Estimates, from a fitted model

ML-estimated thermal conductivity k [W/m·K]
SmAgAs | 1.4
CsAlTe2 | 1.0
CsLi2I3 | 0.58
CoPRu | 8
PrNi3P3 | 15
LaBSe2O | 1.9
CuScSb | 15
Sr5Se2O9 | 1.8
LiGd0.88Er0.12F4 | 3.7
GaMg3Te2 | 1.7
Ba0.62La0.001F2.38 | 1.3
Y2Si2Se7 (No. 12) | 1.7
Eu6Y2Ta2Sn6O29 | 2.6
Fe0.98Ni0.02As | 4.1
tellurium disulfide (TeS2) | 1.8
SmH2FO2 | 1.8
VRhSb | 5.5
In0.59Bi1.41Te3 | 0.68
FeP3 | 18
Cu0.82Sr0.18F2 | 1.7
RhClO | 14
BaCl2O4 | 1.4
NdSbNi (No. 216) | 2.2
HfFeAs (F-43m) | 4.7